Estimates, from a fitted model

For each compound: ML-estimated total thermal conductivity [W/m·K]; ML-estimated volume per atom [Å³ per atom]; ML-estimated isotropic shear modulus [GPa]; ML-estimated elastic modulus E [GPa]
Cd7H12F2 1.89, 12.3, 13.7, 36.3
NaNdSe2O8 (P-1) 2.03, 13.7, 29.1, 75
PrMn11Hf 3.39, 14.7, 66, 159
YCoAs 2.84, 17.7, 61, 158
NaBiTe4Se4 0.60, 30, 12.6, 31.8
Cs3Be3Bi2I6F9 0.59, 28, 8.2, 20.8
Nb2VSe3.6Sn0.4 (C2/m) 1.44, 19.3, 51, 127
ZnSc2S0.2Se3.8 2.17, 23, 28.1, 73
HoSbSe2O 1.53, 22, 28.5, 73
K3SiP7 1.71, 25, 14.3, 35.7
Ba2Ge0.97Si0.03 (Pnma) 0.57, 39, 11.5, 29.2
Au3SbP7 3.84, 19.5, 43.3, 110
CuBiSeCl2 0.82, 23, 17.5, 44.6
MgO0.97Se0.03 22.6, 9.6, 123, 292
BaHgTe2 0.486, 36, 15.2, 39.2
In3P5SnZn 8.7, 24, 35.8, 90
Ni2.2895V0.1205Al0.35O4 5.5, 9.3, 73, 190
Zn3Al2Si3O12 3.86, 9.5, 88, 227
Co2H3ClO3 3.74, 10.8, 23.3, 59
Ca0.65Ba0.35F2 3.13, 15.5, 34.2, 85
TlBr3 0.433, 34, 5.7, 14.8
Ti0.907Zr0.1S2 (P-3m1) 4.63, 19.5, 28.5, 68
AlAu7 52, 16.5, 21.6, 62
Ca4SmFe3O10 3.72, 12.6, 58, 150